Machine-learning estimates, not calculations

* α-quartz SiO2 [P3221], vacancy of Si next to interstitial Na: ML-DFT-HSE06 (remark: shallow levels aren't counted) (-/2-) thermodynamic transition level above the valence band edge 4.41 eV
* beta-Ga2O3, complex formed by a Mo dopant on a Ga site and a Mn interstitial defect (Mo_Ga–Mn_i): surrogate DFT-HSE06 (remark: shallow levels aren't counted) (5+/4+) thermodynamic transition level above the valence band edge 0.75 eV
* cubic GaAs, complex formed by a Ca dopant on a Ga site and a vanadium interstitial defect: surrogate DFT-HSE06 (remark: shallow levels aren't counted) (+/0) thermodynamic transition level above the valence band edge 0.73 eV
* diamond-cubic Ge [Fd-3m], Na on Ge's site next to Pt on Ge's site: estimated DFT-HSE06 association energy for Na_Ge[-] + Pt_Ge[0] → (Na_Ge-Pt_Ge)[-] (energy released on pairing) 1.68 eV
* ceria (CeO2), complex formed by a K dopant on a Ce site and a W dopant on a Ce site (K_Ce–W_Ce): estimated DFT-HSE06 association energy for K_Ce[-] + W_Ce[2+] → (K_Ce-W_Ce)[+] (energy released on pairing) 0.85 eV
* zinc-blende ZnSe [F-43m], complex formed by a Re dopant on a Zn site and a Li interstitial defect (Re_Zn–Li_i): estimated DFT-HSE06 (remark: shallow levels aren't counted) (2+/+) thermodynamic transition level above the valence band edge 1.21 eV
* monoclinic ZrO2 [P2_1/c], complex formed by a F dopant on an O site and a Lu dopant on a Zr site (F_O–Lu_Zr): ML-predicted DFT-HSE06 (remark: shallow levels aren't counted) (+/0) thermodynamic transition level below the conduction band edge 4.94 eV
* 3C-SiC, complex formed by an Al dopant on a C site and a vanadium dopant on a C site: surrogate DFT-HSE06 association energy for Al_C[-] + vanadium_C[+] → (Al_C-vanadium_C)[0] (energy released on pairing) 0.74 eV